Estimates for ideal, clean interfaces

formula & functional & remark & work of interfacial separation [J/m²] \\
\hline
W2B (001) (I4/mcm) grown on PrOBr (001) (P4/nmm) & surrogate r²SCAN+rVV10 & this method failed a lab check: work of separation & 0.76 \\
Fm-3m NdTe(100) on P63mc CdS(11-20) & surrogate r²SCAN+rVV10 & this method failed a lab check: work of separation & 0.76 \\
R-3m HgIn(10-14) on P63/mmc Zr(10-11) & surrogate r²SCAN+rVV10 & - & 2.6 \\
C2 Ni5Ge3(100) on Immm Nb3B4(001) & surrogate r²SCAN+rVV10 & - & 4.82 \\